ML-r2SCAN meta-GGA gives Na9RhSi6O18 [R3c] a vibrational contribution to the free energy at 100 K of 78.6 meV atom⁻¹.
ML-r2SCAN meta-GGA gives Pt₃Ca₂Au₃B [P6̄2m] a cohesive energy of 4.83 eV/atom.
ML-r2SCAN meta-GGA predicts that Fe₁₀Cu₂Sn₂Rh₃ [P4/nmm] has a ferromagnetic stabilization energy relative to the lowest competing magnetic order of 21 meV per magnetic atom.
ML-r2SCAN meta-GGA gives Na₂CoMn₂O₆ [C2/m] a cohesive energy of 4.66 eV/atom.
ML-r2SCAN+rVV10 predicts that Ce₂CoSb₄ [P4̄m2] has a cohesive energy of 4.37 eV/atom.
ML-r2SCAN meta-GGA gives K₂Tl₂Ta₃WO₁₂ [P3̄m1] a cohesive energy of 6.11 eV/atom.
ML-r2SCAN meta-GGA gives La₂Ag₃InHg₄ [P4̄m2] a solar absorptance α_s (opaque) of 36.6 %.
ML-r2SCAN meta-GGA gives Cu₂AuSiPt₄ [I4̄2m] an imaginary part of the dielectric constant due to interband transitions at 1.5 eV of 21.5.
ML-r2SCAN+rVV10 gives an α-MoB(001)/orthorhombic FeP₂(010) junction a shortest interatomic distance across the interface of 1.92 Å.
ML-r2SCAN meta-GGA gives Sr2Pd3Bi [Fmmm] an electronic density of states at the Fermi level N(E_F) of 0.394 per eV per atom.
ML-r2SCAN meta-GGA predicts that Pr₂O₂S (praseodymium oxysulfide) [I4/mmm] has a RI of 2.25.
ML-r2SCAN meta-GGA predicts that VMo₂NiP₄ [P3̄m1] has a cohesive energy with SOC of 5.00 eV/atom.
ML-r2SCAN+U gives AlFeSnPdO7 [Cmmm] an estimated band gap with SOC of 1.25 eV.
ML-r2SCAN meta-GGA gives K₈WMo₇O₂₄ [Pm3̄m] a net spin moment of 0.000 μ_B/atom.
ML-r2SCAN with HSE06's shift predicts that amorphous silicon zirconium oxide (Zr/(Si+Zr) = 0.28) (remark: a learned potential made the glass; this method failed a lab check) has a refractive index at a wavelength of 633 nm of 1.635.
ML-r2SCAN meta-GGA gives Ba5Sn [P4/mmm] a lowest bulk plasmon energy of 7.2 eV.
ML-r2SCAN meta-GGA gives FeAu4Pt4 [I4/mmm] a B of 199 GPa.
ML-r2SCAN meta-GGA gives MgPaF₆ [C2/m] an electron DOS effective mass of 14.7 mₑ.
ML-r2SCAN meta-GGA gives Bi2PtCuAs2O2 [Cm] an electronic density of states at the Fermi level N(E_F) of 0.202 per eV per atom.
ML-r2SCAN meta-GGA predicts that Mo3Be4B4 [I4/mmm] has an imaginary part of the dielectric constant due to interband transitions at 5 eV of 11.6.
ML-r2SCAN+rVV10 predicts that Nb₂PH₁₆C₁₆O₇F₁₁ [P2₁] has an electron DOS effective mass of 17.2 mₑ.
ML-r2SCAN meta-GGA gives Zr₂Pd₅V [Pbam] a lightness in the CIE L*a*b* color space of 78.8.
ML-r2SCAN+rVV10 gives a-Ge–As–S (25 at.% Ge, 54 at.% As and 21 at.% S) (remark: a learned potential made the glass) a mean coordination of 3.1.
ML-r2SCAN meta-GGA predicts that Sr₃Ca₂MgP₄ [P1̄] has a maximum IR mode intensity of 688 km/mol.
ML-r2SCAN meta-GGA predicts that TiIrBi [I4/mmm] has an absorption cross section per particle volume (C_abs/V) for a small sphere immersed in water, 700 to 1350 nm of 3.84 μm²/μm³.
ML-r2SCAN+U predicts that MnGa₂F₆ [Imma] has an A_U of 2.50.
ML-r2SCAN + spin-orbit coupling predicts that CsRbS [P4/nmm] has a spin-orbit-induced spin splitting in the valence band of 0.00 meV.
ML-r2SCAN meta-GGA gives Mg₄InSnPt₄ [Amm2] an imaginary part of the dielectric constant due to interband transitions at 3 eV of 9.1.
ML-r2SCAN+rVV10 predicts that Sr₆La₄Sn₄C₁₁ [C2/c] has a ρ_calc of 4.93 g cm⁻³.
ML-r2SCAN+U gives AgCrF₃ [C2/m] a cell volume per atom of 13.9 Å³/atom.
ML-HSE06 hybrid DFT gives TiZn₈Si₇As₄P₁₂ [P1] a cell volume per atom of 19.7 Å³/atom.
ML-r2SCAN+U predicts that K₂Mn₃I₂F₆ [P2₁/c] has a B/G ratio of 2.38.